ordered CuGaTe$_{1.5}$S$_{0.5}$ (C2), Ti at the Cu position | an ML model of the study of a defect (r2SCAN+rVV10, against HSE06's band edges) (remark: further charges may be stable) | defect formation energy at mid-gap under the most favorable growth conditions 2.4 eV
ordered BeTe$_{0.6}$Se$_{0.4}$ (I$\bar{4}$m2), F at the Te position, in the growth that favours it most | ML-r2SCAN with HSE06 band edges (remark: further charges may be stable) | midgap formation energy 2.4 eV
Y$_3$ScO$_6$ (Cmc2$_1$), Ca at an interstitial site, in the growth that favours it most | ML-r2SCAN with HSE06 band edges (remark: further charges may be stable) | midgap formation energy 0.6 eV
ordered Ge$_{0.75}$Si$_{0.25}$ (P$\bar{4}$m2), Ni at an interstitial site | an ML model of the study of a defect (r2SCAN, against HSE06's band edges) (remark: further charges may be stable) | defect formation energy at mid-gap under the most favorable growth conditions 2.2 eV
Hg2SiSe4 (Pnma), Si on Hg's site, in the growth that favours it most | ML-r2SCAN with HSE06 band edges (remark: further charges may be stable) | midgap formation energy 0.8 eV
AgMg$_2$GaTe$_4$ (I$\bar{4}$2m), Li at the Ga position | an ML model of the study of a defect (r2SCAN+rVV10, against HSE06's band edges, with one trapped carrier's self-interaction removed) (remark: further charges may be stable) | defect formation energy at mid-gap under the most favorable growth conditions 1.0 eV
Ca2Bi2O5 (P-1), Cs on Bi's site | an ML model of the study of a defect (r2SCAN, against HSE06's band edges) (remark: further charges may be stable) | defect formation energy at mid-gap under the most favorable growth conditions 1.5 eV
ordered GaSb$_{0.125}$As$_{0.125}$P$_{0.75}$ (Amm2), vacancy on the Ga sublattice, in the growth that favours it most | ML-r2SCAN+rVV10 with HSE06 band edges (remark: further charges may be stable) | midgap formation energy 2.4 eV
Ca2Ta2O7 (Fd-3m), interstitial Ga | an ML model of the study of a defect (r2SCAN, against HSE06's band edges, with one trapped carrier's self-interaction removed) (remark: further charges may be stable) | defect formation energy at mid-gap under the most favorable growth conditions 1.5 eV
MnP$_4$ (P$\bar{1}$), Si at the P position, in the growth that favours it most | ML-r2SCAN with HSE06 band edges (remark: further charges may be stable) | midgap formation energy 0.4 eV
AlN (P42/mnm), Ti on Al's site, in the growth that favours it most | ML-r2SCAN with HSE06 band edges (remark: further charges may be stable) | midgap formation energy 1.0 eV
La$_2$Hf$_2$GeO$_9$ (P4/nmm), Hf-on-Ge antisite defect, in the growth that favours it most | ML-r2SCAN with HSE06 band edges (remark: further charges may be stable) | midgap formation energy 0.5 eV
MgGa2O4 (P4122), Rb on O's site, in the growth that favours it most | ML-r2SCAN with HSE06 band edges (remark: further charges may be stable) | midgap formation energy 4.9 eV
In$_3$PO$_4$ (P6$_3$), C at the O position, in the growth that favours it most | ML-r2SCAN with HSE06 band edges (remark: further charges may be stable) | midgap formation energy 2.5 eV
AgPS (Pnma), H at an interstitial site | an ML model of the study of a defect (r2SCAN, against HSE06's band edges) (remark: further charges may be stable) | defect formation energy at mid-gap under the most favorable growth conditions 1.5 eV
K3Sc3NpS8 (R-3m), Np vacancy, in the growth that favours it most | ML-r2SCAN+rVV10 with HSE06 band edges (remark: further charges may be stable) | midgap formation energy 2.9 eV